Approximate values from a learned model for real and hypothetical materials (not simulated directly):

Crystal; Symmetry; Functional; net magnetization [μ_B/atom]
Ca7Hf14Sn8HgGe2O48; P-1; ML-r2SCAN; 0.000